# Learned estimates of DFT results for possibly hypothetical materials (not first-principles results)

cubic NaBr(110)/tetragonal Tb₂O₂Te(101) | ML-r2SCAN+rVV10 with HSE06 band edges (remark: 4f levels left out) | valence band offset E_v(NaBr) − E_v(Tb₂O₂Te): -2.86 eV